| Formula | Method | Remark | Result |
|---|---|---|---|
| BaTiO3–Na0.5K0.5SbO3 heterointerface, strained to PbSnO3 (001) | an ML model of a dielectric-dependent hybrid with spin–orbit coupling | this method failed a lab check | conduction band lineup (K0.5Na0.5SbO3 measured from BaTiO3) -1.81 eV |
| LaGaO3–Sr0.5Ba0.5TiO3 heterointerface, strained to CaSnO3 (001) | an ML model of a dielectric-dependent hybrid with spin–orbit coupling | this method failed a lab check | conduction band lineup (Ba0.5Sr0.5TiO3 measured from LaGaO3) -2.03 eV |
| β-AlGaO3–β-In0.5Al0.5GaO3 heterointerface, strained to β-Al0.5In0.25Ga1.25O3 (010) | an ML model of a dielectric-dependent hybrid with spin–orbit coupling | this method failed a lab check | conduction band lineup (β-Al0.5In0.5GaO3 measured from β-AlGaO3) -1.15 eV |
| Ba0.5Sr0.5Hf0.25Ge0.75O3/KTaO3 on SrTiO3(001) | an ML model of a dielectric-dependent hybrid with spin–orbit coupling | this method failed a lab check | conduction band lineup (KTaO3 measured from Ba0.5Sr0.5Hf0.25Ge0.75O3) -0.67 eV |
| PbHfO3–BiScO3 heterointerface, strained to LaInO3 (001) | an ML model of a dielectric-dependent hybrid with spin–orbit coupling | this method failed a lab check | conduction band lineup (BiScO3 measured from PbHfO3) -0.16 eV |
| AgSbO3–SrZrO3 heterointerface, strained to PbZr0.5Sn0.5O3 (001) | an ML model of a dielectric-dependent hybrid with spin–orbit coupling | this method failed a lab check | conduction band lineup (SrZrO3 measured from AgSbO3) 3.80 eV |
| KNbO3–LaAlO3 heterointerface, strained to LaGaO3 (001) | an ML model of a dielectric-dependent hybrid with spin–orbit coupling | this method failed a lab check | conduction band lineup (LaAlO3 measured from KNbO3) 2.54 eV |
| CaTiO3–K0.5Ag0.5Nb0.75Sb0.25O3 heterointerface, strained to CaZr0.5Ti0.5O3 (001) | an ML model of a dielectric-dependent hybrid with spin–orbit coupling | this method failed a lab check | conduction band lineup (K0.5Ag0.5Nb0.75Sb0.25O3 measured from CaTiO3) -0.72 eV |
| SrSn0.75Zr0.25O3–SrSn0.5Zr0.5O3 heterointerface, strained to NdScO3 (001) | an ML model of a dielectric-dependent hybrid with spin–orbit coupling | this method failed a lab check | conduction band lineup (SrZr0.5Sn0.5O3 measured from SrZr0.25Sn0.75O3) 1.32 eV |
| PbTiO3–Bi0.5La0.5InO3 heterointerface, strained to NaTaO3 (001) | an ML model of a dielectric-dependent hybrid with spin–orbit coupling | this method failed a lab check | conduction band lineup (La0.5Bi0.5InO3 measured from PbTiO3) 1.30 eV |
| Ag0.5K0.5NbO3–KTaO3 heterointerface, strained to Ba0.5Sr0.5HfO3 (001) | an ML model of a dielectric-dependent hybrid with spin–orbit coupling | this method failed a lab check | conduction band lineup (KTaO3 measured from K0.5Ag0.5NbO3) 0.57 eV |
| YIn0.75Al0.25O3–K0.5Na0.5Ta0.25Nb0.75O3 heterointerface, strained to PrScO3 (001) | an ML model of a dielectric-dependent hybrid with spin–orbit coupling | this method failed a lab check | conduction band lineup (K0.5Na0.5Ta0.25Nb0.75O3 measured from YAl0.25In0.75O3) -2.03 eV |
| NaSbO3–CaSnO3 heterointerface, strained to AgNbO3 (001) | an ML model of a dielectric-dependent hybrid with spin–orbit coupling | this method failed a lab check | conduction band lineup (CaSnO3 measured from NaSbO3) 1.82 eV |
| β-In0.5Al0.5GaO3–β-Ga1.25Al0.75O3 heterointerface, strained to β-Ga2O3 (−201) | an ML model of a dielectric-dependent hybrid with spin–orbit coupling | this method failed a lab check | conduction band lineup (β-Al0.75Ga1.25O3 measured from β-Al0.5In0.5GaO3) 0.48 eV |
| β-Al0.75In0.5Ga0.75O3–β-AlGaO3 heterointerface, strained to β-In0.25Ga1.75O3 (−201) | an ML model of a dielectric-dependent hybrid with spin–orbit coupling | this method failed a lab check | conduction band lineup (β-AlGaO3 measured from β-Al0.75In0.5Ga0.75O3) 0.49 eV |
| Ba0.5Ca0.5Sn0.5Ti0.5O3–NaSbO3 heterointerface, strained to LaScO3 (001) | an ML model of a dielectric-dependent hybrid with spin–orbit coupling | this method failed a lab check | conduction band lineup (NaSbO3 measured from Ba0.5Ca0.5Sn0.5Ti0.5O3) -2.39 eV |
| La0.5Y0.5Al0.5Sc0.5O3/BaTi0.75Ge0.25O3 on LaScO3(001) | an ML model of a dielectric-dependent hybrid with spin–orbit coupling | this method failed a lab check | conduction band lineup (BaTi0.75Ge0.25O3 measured from La0.5Y0.5Al0.5Sc0.5O3) -2.84 eV |
| β-Al0.25In0.5Ga1.25O3–β-Al1.5In0.25Ga0.25O3 heterointerface, strained to β-Ga2O3 (−201) | an ML model of a dielectric-dependent hybrid with spin–orbit coupling | this method failed a lab check | conduction band lineup (β-Al1.5In0.25Ga0.25O3 measured from β-Al0.25In0.5Ga1.25O3) 1.03 eV |
| KNbO3–PbTiO3 heterointerface, strained to K0.5Ag0.5TaO3 (001) | an ML model of a dielectric-dependent hybrid with spin–orbit coupling | this method failed a lab check | conduction band lineup (PbTiO3 measured from KNbO3) 0.51 eV |
| SrTiO3–K0.5Ag0.5Ta0.5Sb0.5O3 heterointerface, strained to Y0.5Bi0.5GaO3 (001) | an ML model of a dielectric-dependent hybrid with spin–orbit coupling | this method failed a lab check | conduction band lineup (K0.5Ag0.5Ta0.5Sb0.5O3 measured from SrTiO3) 0.95 eV |
| β-Sc2O3–β-Ga1.5Al0.5O3 heterointerface, strained to β-Al0.75Ga1.25O3 (−201) | an ML model of a dielectric-dependent hybrid with spin–orbit coupling | this method failed a lab check | conduction band lineup (β-Al0.5Ga1.5O3 measured from β-Sc2O3) -0.87 eV |
| LaScO3–SrSnO3 heterointerface, strained to PrScO3 (001) | an ML model of a dielectric-dependent hybrid with spin–orbit coupling | this method failed a lab check | conduction band lineup (SrSnO3 measured from LaScO3) -2.55 eV |
| Ca0.5Sr0.5SnO3–KTaO3 heterointerface, strained to LaScO3 (001) | an ML model of a dielectric-dependent hybrid with spin–orbit coupling | this method failed a lab check | conduction band lineup (KTaO3 measured from Sr0.5Ca0.5SnO3) -0.20 eV |
| β-Al1.25In0.5Ga0.25O3/β-AlIn0.25Ga0.75O3 on β-Ga2O3(001) | an ML model of a dielectric-dependent hybrid with spin–orbit coupling | this method failed a lab check | conduction band lineup (β-AlIn0.25Ga0.75O3 measured from β-Al1.25In0.5Ga0.25O3) 0.10 eV |
| BaZr0.25Ti0.75O3/SrZr0.75Hf0.25O3 on Ba0.5Sr0.5Hf0.25Sn0.75O3(001) | an ML model of a dielectric-dependent hybrid with spin–orbit coupling | this method failed a lab check | conduction band lineup (SrZr0.75Hf0.25O3 measured from BaZr0.25Ti0.75O3) 2.06 eV |
| NaTaO3/K0.5Ag0.5Nb0.75Sb0.25O3 on LaGaO3(001) | an ML model of a dielectric-dependent hybrid with spin–orbit coupling | this method failed a lab check | conduction band lineup (K0.5Ag0.5Nb0.75Sb0.25O3 measured from NaTaO3) -1.01 eV |
| β-Al0.75In0.25GaO3/β-Al1.25In0.5Ga0.25O3 on β-Al0.75Ga1.25O3(010) | an ML model of a dielectric-dependent hybrid with spin–orbit coupling | this method failed a lab check | conduction band lineup (β-Al1.25In0.5Ga0.25O3 measured from β-Al0.75In0.25GaO3) -0.17 eV |
| La0.5Bi0.5Al0.75Sc0.25O3–BiAlO3 heterointerface, strained to LaGaO3 (001) | an ML model of a dielectric-dependent hybrid with spin–orbit coupling | this method failed a lab check | conduction band lineup (BiAlO3 measured from La0.5Bi0.5Al0.75Sc0.25O3) -1.00 eV |
| La0.5Bi0.5Al0.75Sc0.25O3–SrHfO3 heterointerface, strained to SrTiO3 (001) | an ML model of a dielectric-dependent hybrid with spin–orbit coupling | this method failed a lab check | conduction band lineup (SrHfO3 measured from La0.5Bi0.5Al0.75Sc0.25O3) 1.47 eV |
| SrTi0.25Hf0.75O3–CaSnO3 heterointerface, strained to PbSnO3 (001) | an ML model of a dielectric-dependent hybrid with spin–orbit coupling | this method failed a lab check | conduction band lineup (CaSnO3 measured from SrHf0.75Ti0.25O3) -0.76 eV |
| BaGe0.25Hf0.75O3–Ag0.5K0.5NbO3 heterointerface, strained to Ba0.5Pb0.5Sn0.5Ti0.5O3 (001) | an ML model of a dielectric-dependent hybrid with spin–orbit coupling | this method failed a lab check | conduction band lineup (K0.5Ag0.5NbO3 measured from BaHf0.75Ge0.25O3) -2.71 eV |
| Ca0.5Sr0.5SnO3–Y0.5Bi0.5Al0.25Sc0.75O3 heterointerface, strained to Ba0.5Pb0.5Hf0.25Sn0.75O3 (001) | an ML model of a dielectric-dependent hybrid with spin–orbit coupling | this method failed a lab check | conduction band lineup (Y0.5Bi0.5Al0.25Sc0.75O3 measured from Sr0.5Ca0.5SnO3) 1.27 eV |